{"formula": "Co(0001) on CaF2(110) (fluorite structure)", "xc": "ML-r²SCAN+rVV10", "remark": "this method failed a lab check", "work of interfacial separation per unit area [J m⁻²]": 0.55}